{"compound": "Pr5Sn3", "space_group": "P63/mcm", "method": "ML-r2SCAN meta-GGA", "ω_p [eV]": 1.67}
{"compound": "Ca3LiSb", "space_group": "Cmcm", "method": "ML-r2SCAN+rVV10", "ω_p [eV]": 2.36}
{"compound": "Cr9TaTi2", "space_group": "P4/mmm", "method": "ML-r2SCAN meta-GGA", "ω_p [eV]": 3.95}
{"compound": "AuBiLiTe", "space_group": "P1", "method": "ML-r2SCAN, from the Fermi surface", "mean free-carrier plasma frequency ω_pl [eV]": 3.21}
{"compound": "Al3Ca2Mg5", "space_group": "P-4m2", "method": "ML-r2SCAN meta-GGA", "ω_p [eV]": 4.45}
{"compound": "AsCaP6Pd", "space_group": "P312", "method": "ML-r2SCAN meta-GGA", "ω_p [eV]": 2.47}
{"compound": "Cr8Li2Rh", "space_group": "C2/m", "method": "ML-r2SCAN meta-GGA", "ω_p [eV]": 1.62}
{"compound": "NiAs2 (nickel diarsenide)", "space_group": "Pnnm", "method": "ML-r2SCAN meta-GGA", "ω_p [eV]": 4.31}
{"compound": "CrCuTi2", "space_group": "I4/mmm", "method": "ML-r2SCAN meta-GGA", "ω_p [eV]": 3.66}
{"compound": "GaHfTa", "space_group": "C2/m", "method": "ML-r2SCAN meta-GGA", "ω_p [eV]": 3.76}
{"compound": "Al6Mn5Nb2Pt6Zr", "space_group": "Immm", "method": "ML-r2SCAN meta-GGA", "ω_p [eV]": 2.25}
{"compound": "S7UY5", "space_group": "P21/m", "method": "ML-r2SCAN+rVV10", "ω_p [eV]": 2.32}
{"compound": "CaCu2LaSn2", "space_group": "P-3m1", "method": "ML-r2SCAN meta-GGA", "ω_p [eV]": 3.27}
{"compound": "As13NaNi5Sn", "space_group": "I-4m2", "method": "ML-r2SCAN meta-GGA", "ω_p [eV]": 2.71}
{"compound": "AlLa2Si4V3", "space_group": "P-4m2", "method": "ML-r2SCAN meta-GGA", "ω_p [eV]": 1.60}
{"compound": "Au6Ga2Zn3", "space_group": "R-3c", "method": "ML-r2SCAN meta-GGA", "ω_p [eV]": 5.40}